# ML estimates for real and hypothetical materials (not first-principles results)

formula	space group	functional	predicted energy band gap [eV]
La₄V₃Bi₆I₂O₂₀	P2/m, monoclinic	ML-r2SCAN+U	0.89
Os15H10BrClO2S	P-1	ML-r2SCAN+rVV10	0.00
Y5ZrGa6	C2/m	ML-r²SCAN	0.00
Y₈TlSb₃P₄	R3̄m, rhombohedral	ML-r2SCAN+rVV10	0.00